These calculated values have been blurred a little, so none is exact.

When a BiClTe/SnS₂ van der Waals heterostructure is treated with approximate r2SCAN+rVV10 with HSE06 band edges, the CBO (top layer − the bottom layer) is 0.8 eV.
Density functional theory with approximate r2SCAN+rVV10 with HSE06 band edges puts the CBO (top layer − the bottom layer) for a LaOCl/arsenene van der Waals heterostructure at about 1.33 eV.
For WS2 on Mo0.25W0.75Te2, the CBO (top layer − the bottom layer) expected from approximate r2SCAN+rVV10 with HSE06 band edges is -0.1 eV.
System: a WTeSe/PtSSe van der Waals heterostructure; functional: approximate r2SCAN+rVV10 with HSE06 band edges; CBO (top layer − the bottom layer): about -0.1 eV.
The predicted CBO (top layer − the bottom layer) for WTeSe on MoSe2, using approximate r2SCAN+rVV10 with HSE06 band edges, is 0.0 eV.
In the case of a BiOCl/PtTe₂ van der Waals heterostructure (remark: unreliable, as it has next to no gap), the CBO (top layer − the bottom layer) from approximate r2SCAN+rVV10 with HSE06 band edges is -0.3 eV.
Q: What is the approximate r2SCAN+rVV10 with HSE06 band edges CBO (top layer − the bottom layer) for MoTeS on SbI3? A: about -0.7 eV.
For a WTeS/HgI₂ van der Waals heterostructure, approximate r2SCAN+rVV10 with HSE06 band edges gives the CBO (top layer − the bottom layer) as about -0.8 eV.
Going by approximate r2SCAN+rVV10 with HSE06 band edges, the CBO (top layer − the bottom layer) for a TeO₂/phosphorene van der Waals heterostructure should be 0.88 eV.
If approximate r2SCAN+rVV10 with HSE06 band edges is used for Mo0.75W0.25Te2 on MgAl2Se4, the resulting CBO (top layer − the bottom layer) is -0.29 eV.
[approximate r2SCAN+rVV10 with HSE06 band edges] The CBO (top layer − the bottom layer) for In2Se3-oct on PdS2 is -1.1 eV.
With the approximate r2SCAN+rVV10 with HSE06 band edges functional, the CBO (top layer − the bottom layer) for a SnSe/BiTeI van der Waals heterostructure (remark: unreliable, as it has next to no gap) works out to about 1.74 eV.
